Estimated by a model fitted to DFT

ML-predicted HSE06 hybrid DFT gives Al on Hf's site next to interstitial Co in monoclinic HfO2 in P21/c (remark: shallow levels aren't counted) a (0/−1) CTL below the CBM of 1.35 eV. ML-estimated HSE06 hybrid DFT gives a defect pair of interstitial cobalt and phosphorus replacing oxygen in wurtzite BeO (remark: shallow levels aren't counted) a (+2/+1) CTL below the CBM of 7.06 eV. ML-estimated HSE06 hybrid DFT predicts that a defect pair of scandium replacing zirconium and nitrogen replacing oxygen in zircon (ZrSiO₄) (remark: shallow levels aren't counted) has a (−1/−2) CTL below the CBM of 3.39 eV. ML-predicted HSE06 hybrid DFT predicts that Ba on Al's site next to Ga on Al's site in θ-Al2O3 in C2/m (remark: shallow levels aren't counted) has a (+1/0) CTL below the CBM of 5.47 eV. ML-estimated HSE06 hybrid DFT predicts that a defect pair of tungsten replacing zirconium and scandium replacing zirconium in monoclinic ZrO₂ (remark: shallow levels aren't counted) has a (+2/+1) CTL below the CBM of 4.96 eV. ML-estimated HSE06 hybrid DFT predicts that Br on N's site next to a vacancy of N in wurtzite AlN in P63mc (remark: shallow levels aren't counted) has a (−1/−2) CTL below the CBM of 0.18 eV. estimated HSE06 hybrid DFT predicts that interstitial C next to interstitial Co in diamond cubic Si in Fd-3m (remark: shallow levels aren't counted) has a (+1/0) CTL below the CBM of 0.61 eV. ML-HSE06 hybrid DFT gives a defect pair of zinc on a lattice site and gallium on a lattice site in diamond-cubic Ge (remark: shallow levels aren't counted) a (−1/−2) CTL below the CBM of 0.48 eV.